| compound | symmetry | functional | RI (long-wavelength limit) |
|---|---|---|---|
| MgZnTe2 | Cm | ML-r2SCAN+rVV10 shifted to the HSE06 gap | 2.48 |
| Au3Na2RbAs2 | No. 198 | ML-r2SCAN shifted to the HSE06 gap | 3.65 |
| Mg4B6O12Te | No. 217 | ML-r2SCAN shifted to the HSE06 gap | 1.75 |
| TlRb4I5 | No. 87 | ML-r2SCAN+rVV10 shifted to the HSE06 gap | 1.83 |
| La3Sm2Si5Rh5O25 | P21 | ML-r2SCAN shifted to the HSE06 gap with spin–orbit coupling | 2.11 |
| Nb2Sr3K2GeCl20 | No. 2 | ML-r2SCAN+rVV10 shifted to the HSE06 gap | 1.88 |
| In2Li2Te3Se | No. 5 | ML-r2SCAN+rVV10 shifted to the HSE06 gap | 2.53 |
| C5H8N6OS2 | F-43m | ML-r2SCAN+rVV10 shifted to the HSE06 gap | 1.81 |
| trigonal manganese pyroantimonate | - | ML-r2SCAN+U shifted to the HSE06 gap | 1.93 |
| Cs3KSb4W4O24 | Ima2 | ML-r2SCAN shifted to the HSE06 gap | 1.97 |
| Cu4LuBaO7 | No. 4 | ML-r2SCAN+U shifted to the HSE06 gap | 2.60 |
| TiBaN2 | No. 64 | ML-r2SCAN shifted to the HSE06 gap | 2.56 |
| Si5S9F | No. 1 | ML-r2SCAN+U+rVV10 shifted to the HSE06 gap | 2.12 |
| BiVAc2Na3CsS9 | No. 160 | ML-r2SCAN+rVV10 shifted to the HSE06 gap | 2.37 |
| Se4H11NS4 | Pca21 | ML-r2SCAN+rVV10 shifted to the HSE06 gap | 2.14 |
| ZnNaAs | No. 129 | ML-r2SCAN shifted to the HSE06 gap | 3.07 |
| HfUKO5 | No. 15 | ML-r2SCAN+U shifted to the HSE06 gap | 1.87 |
| BiCa2CsBr8 | No. 2 | ML-r2SCAN+U+rVV10 shifted to the HSE06 gap | 1.90 |
| W2Bi3LaO12 | No. 13 | ML-r2SCAN shifted to the HSE06 gap | 2.32 |
| Zn2PbSe2S2 | No. 66 | ML-r2SCAN+rVV10 shifted to the HSE06 gap | 2.83 |
| C22H26CdBr8O6 | No. 2 | ML-r2SCAN+rVV10 shifted to the HSE06 gap | 1.76 |
| KCsB2Cl8 | No. 147 | ML-r2SCAN+rVV10 shifted to the HSE06 gap | 1.64 |
| ScEu3Ac3BO12 | No. 1 | ML-r2SCAN shifted to the HSE06 gap | 1.97 |
| C26H31NO4 | No. 1 | ML-r2SCAN+rVV10 shifted to the HSE06 gap | 1.69 |